According to ML-r2SCAN, Mn3ZnIn2Ni18 (space group P4/mmm) has an interband imaginary permittivity ε″ at 1 eV of 35.6.
According to ML-r2SCAN, Sr₃Pd₄Sn₂As₂ (space group P3̄m1) has an interband imaginary permittivity ε″ at 1 eV of 14.6.
According to ML-r2SCAN, HfZnAl₂ (space group P4/mmm) has an interband imaginary permittivity ε″ at 1 eV of 12.9.
According to ML-r2SCAN, Sc3Rh3Ge2Ga (space group P-62m) has an interband imaginary permittivity ε″ at 1 eV of 23.8.
According to ML-r2SCAN, CaAl2Ga8Fe2 (space group Fmm2) has an interband imaginary permittivity ε″ at 1 eV of 47.1.
According to ML-r2SCAN, Ir₂Al₆Ga (space group I4₁/amd) has an interband imaginary permittivity ε″ at 1 eV of 33.6.
According to ML-r2SCAN, CaRh6B4 (space group P-62m) has an interband imaginary permittivity ε″ at 1 eV of 27.2.
According to ML-r2SCAN, GaCu₂₀Ni₃Ag₄Pd₁₂ (space group Pmma) has an interband imaginary permittivity ε″ at 1 eV of 35.1.
According to ML-r2SCAN, ScRh (space group Pnma) has an interband imaginary permittivity ε″ at 1 eV of 47.3.
At the ML-r2SCAN level, Y₂MgGa₃ (space group P6₃/mmc) shows an interband imaginary permittivity ε″ at 1 eV of 32.1.
According to ML-r2SCAN, NiCu₅Zn (space group Cm) has an interband imaginary permittivity ε″ at 1 eV of 24.4.
According to ML-r2SCAN+rVV10, Sr3SnO (space group Imma) has an interband imaginary permittivity ε″ at 1 eV of 6.1.
According to ML-r2SCAN, CaIrSe₃ (space group P6₃mc) has an interband imaginary permittivity ε″ at 1 eV of 4.97.
According to ML-r2SCAN, InCu₂Ag₂Ge₃ (space group Immm) has an interband imaginary permittivity ε″ at 1 eV of 56.
At the ML-r2SCAN level, V₁₂IrPt₃ (space group Pmmm) shows an interband imaginary permittivity ε″ at 1 eV of 59.
According to ML-r2SCAN, Ba2Au2Zn3 (space group C2/m) has an interband imaginary permittivity ε″ at 1 eV of 33.3.